Estimates from a network trained on simulations for real and hypothetical materials (not first-principles results):

Compound & Symmetry & System & Method & Remark & E(0/-) - E_VBM [eV] \\
\hline
MgCd4S5 & P3m1 & Li on Cd's site & ML-r²SCAN with HSE06 band edges & further charges may be stable & 0.37 \\
Sr5Mo2P7 & P-1 & point defect La_{Sr} & ML-r²SCAN with HSE06 band edges & further charges may be stable & 1.22 \\
Cu2AlBS4 & I-4 & point defect Gd_{Cu} & ML-r²SCAN with HSE06 band edges & further charges may be stable; 4f levels left out & 2.69 \\
Ga2AlSb3 & I-4m2 & point defect Ti_{Al} & ML-HSE06 & further charges may be stable & 0.67 \\
MgAl2TeSe3 & R3m & point defect Ta_{Al} & ML-r²SCAN with HSE06 band edges & further charges may be stable & 1.70 \\
MgZnMo3O8 & P63mc & point defect H_{i} & ML-r²SCAN with HSE06 band edges & further charges may be stable & 2.64 \\
MgSiN2 & Pna21 & point defect Li_{Mg} & ML-r²SCAN with HSE06 band edges & further charges may be stable & 1.06 \\
Li2AlNF2 & P4/nmm & Ni on N's site & ML-HSE06 & further charges may be stable & 2.95 \\
AgScP2S6 & P-31c & point defect O_{S} & ML-r²SCAN+rVV10 with HSE06 band edges & further charges may be stable & 2.67 \\
LaMnInSe3 & Pnma & point defect N_{La} & ML-r²SCAN with HSE06 band edges & further charges may be stable & 0.61 \\
Mg3N2 & Ia-3 & Li on Mg's site & ML-HSE06 & further charges may be stable & 0.66 \\
RhSnS & P21/c & point defect N_{S} & ML-HSE06 & further charges may be stable & 0.13 \\
SrIn2P2 & P63/mmc & point defect C_{P} & ML-HSE06 & further charges may be stable & 0.00 \\
ZnF2 & Fm-3m & point defect V_{F} & ML-HSE06 & further charges may be stable & 5.66 \\
InAl2As3 & Cc & point defect Pd_{In} & ML-DD-RSH-CAM & further charges may be stable & 0.77 \\
RbAuF4 & I4/mcm & O on F's site & ML-r²SCAN with HSE06 band edges & further charges may be stable & 3.80 \\